Neural-network predictions for materials that may not exist:

HgKI3 (No. 33) by ML-r2SCAN+rVV10 => hole mass 1.7 m_e
AgHgUBr6 (P-31m) by ML-r2SCAN+rVV10 => hole mass 2.7 m_e
PdTeIBr (No. 2) by ML-r2SCAN+rVV10 => hole mass 0.9 m_e
InNi2AgS4 (No. 121) by ML-r2SCAN meta-GGA => hole mass 1.5 m_e
ordered K0.5Rb0.5YMgTe3 (No. 63) by ML-r2SCAN+rVV10 => hole mass 0.6 m_e
MgH2S2O6 (No. 14) by ML-r2SCAN meta-GGA => hole mass 7 m_e
CdCsNaCl4 (No. 11) by ML-r2SCAN+rVV10 => hole mass 1.9 m_e
Cd3TlRb2Br9 (No. 2) by ML-r2SCAN+rVV10 => hole mass 2.5 m_e
Sc2FeYO6 (No. 33) by ML-r2SCAN meta-GGA => hole mass 9 m_e
In2SrBaSe5 (No. 61) by ML-HSE06 with spin-orbit coupling where it matters, averaged at 300 K, over all directions => mean hole mass in HSE06 1.4 mₑ
WHfLuC2N6 (No. 1) by ML-r2SCAN+rVV10 => hole mass 3.0 m_e
Zn4Rb5K6BH6Br16 (No. 14) by ML-r2SCAN meta-GGA => hole mass 14 m_e
Al2BeCaS5 (No. 43) by ML-r2SCAN meta-GGA => hole mass 1.8 m_e
Rb2Ga2As2O (C2/m) by ML-r2SCAN+rVV10 => hole mass 0.8 m_e
Ca6Cl7F14 (No. 12) by ML-r2SCAN+U => hole mass 7 m_e
Mn2SeS6 (No. 12) by ML-r2SCAN+rVV10 => hole mass 0.9 m_e
Sr5N2O2 (No. 12) by ML-r2SCAN+rVV10 => hole mass 2.6 m_e
MgBa3Te2O9 (No. 5) by ML-r2SCAN+U => hole mass 1.8 m_e
Al6In5ScO18 (No. 18) by ML-r2SCAN meta-GGA => hole mass 7 m_e
PbNa2P2O7 (No. 2) by ML-r2SCAN meta-GGA => hole mass 4 m_e
C6H3KN8O9 (P-1) by ML-r2SCAN meta-GGA => hole mass 14 m_e
NpYRb2Se4 (No. 10) by ML-r2SCAN+rVV10 => hole mass 0.9 m_e
CsLaH25C23Cl5O12 (Pm) by ML-r2SCAN+rVV10 => hole mass 7 m_e
ZnCl2O8 (No. 14) by ML-r2SCAN+rVV10, averaged at 300 K => mean hole mass 6 mₑ